crystal & method & remark & result \\
\hline
amorphous Ir53Ge47 oxynitride with 36% N & ML-HSE06 & a learned potential made the glass & estimated bandgap energy with band tails included 2.93 eV \\
amorphous Se36Ga9S6Te49 & ML-HSE06 & a learned potential made the glass & estimated electronic gap not counting tail states 1.35 eV \\
a-Si$_{0.58}$Al$_{0.42}$O$_{1.392}$N$_{0.265}$ & ML-HSE06 & a learned potential made the glass & estimated bandgap energy with band tails included 4.80 eV \\
amorphous As20Sb7Te55Se18 & ML-r2SCAN+D3 & a learned potential made the glass & estimated electronic gap not counting tail states 1.02 eV \\